Rough figures, taken from calculations and perturbed at random.

Entry for O migration by the vacancy mechanism in Si (Fd-3m, diamond-cubic, on Si's site, paired with a vacancy of Si, charge 0, unpaired electrons: 2) (remark: If the spin changes on the way, to 0 unpaired electrons, the barrier in r2SCAN could be as low as 1.97 eV; If the spin changes on the way, to 0 unpaired electrons, the barrier in HSE06 could be as low as 2.16 eV; In r2SCAN, in the smaller cell, this record's own spin lies at only 1.89 eV at the highest saddle of the path with 0 unpaired electrons): approximate r²SCAN three-dimensional migration energy = about 2.2 eV.
Approximate r²SCAN predicts the three-dimensional migration energy for diffusion of the Zn_Al-V_Al complex in fcc Al (Fm-3m, No. 225) to be 0.52 eV.
Evaluating the three-dimensional migration energy for B migration by the interstitial mechanism in BeO (P63mc, wurtzite, charge +3) (remark: r2SCAN's barrier changed by +0.32 eV from the smaller supercell to the larger, so it may not be converged in the cell's size) with approximate HSE gives about 1.76 eV.
For a system consisting of P migration by the vacancy mechanism in NiSi (Pnma, orthorhombic, on Si's site, paired with a vacancy of Si), the approximate r²SCAN Em (along [0 1 0] and possibly other directions) is 1.4 eV.
Question: For H migration by the interstitial mechanism in TiN (Fm-3m, rock-salt), what is the three-dimensional migration energy in approximate r²SCAN? Answer: 1.01 eV.
Property: ΔEm for migration in the (1 0 0) plane; system: interstitial chlorine diffusion in monoclinic ZrO2 (P2_1/c, No. 14, q=+1) (remark: The r2SCAN search in 96 sites also met a path whose top is at only about 1.2 eV); approximate HSE value: 1.88 eV.
The entry for C migration by the interstitial mechanism in Si2N2O (Cmc21, orthorhombic, charge 0) (remark: At the highest saddle the closed shell isn't the lowest electronic state) records the approximate HSE three-dimensional migration energy as about 3.6 eV.
The three-dimensional migration energy for interstitial fluorine diffusion in bcc Nb (Im-3m, No. 229), according to approximate r²SCAN, is about 0.65 eV.
Entry for Ge migration by the interstitial mechanism in TiO2 (I41/amd, anatase, charge +4): approximate r²SCAN three-dimensional migration energy = 0.7 eV.
At the approximate HSE level, the E_mig along [0 1 0] for interstitial arsenic diffusion in α-quartz GeO2 (P3_121, No. 152, q=+3) is 1.3 eV.
The approximate r²SCAN functional places the three-dimensional migration energy for diffusion of the O_Si-V_Si complex in 3C-SiC (F-43m, No. 216, q=-2, unpaired electrons: 2) (remark: If the spin changes on the way, to 0 unpaired electrons, the barrier in r2SCAN could be as low as 6.79 eV; If the spin changes on the way, to 0 unpaired electrons, the barrier in HSE06 could be as low as 6.85 eV; In r2SCAN, in the smaller cell, this record's own spin lies at only 7.41 eV at the highest saddle of the path with 0 unpaired electrons) at 8.96 eV.
